| formula | symmetry | functional | remark | result |
|---|---|---|---|---|
| HfTiGaGe | Cm | ML-DFT-r2SCAN | - | G 80 GPa |
| CaSi₃ electrode on a-ZrO₂ | - | ML-DFT-r2SCAN | a learned potential made the glass; this method failed a lab check | effective metal work function 3.58 eV |
| Al(001) on Zr-terminated CaZrO₃(010) | - | ML-r²SCAN+rVV10 with HSE06 band edges | - | electron injection barrier 1.51 eV |
| NbC/Si(001) interface, with Zn segregated at the interface | - | ML-DFT-r2SCAN | - | areal energy density of the interface 1.01 J m⁻² |
| TiS₃ monolayer supported on Pb(100) | - | ML-r²SCAN+rVV10 | - | unrelaxed work of separation W_sep 0.43 J m⁻² |
| ZrTi₃O₈ | Cmmm | ML-r²SCAN+U | - | effective mass of a hole (m*_h) 1.78 mₑ |
| TlCu₃S₂ (0001) | P-3m1 | ML-r²SCAN+rVV10 | - | ionization potential (IP) 4.42 eV |
| MgCd4Te5 | I-4 | ML-DFT-r2SCAN | - | electronic contribution to the dielectric constant from r2SCAN 6.82 |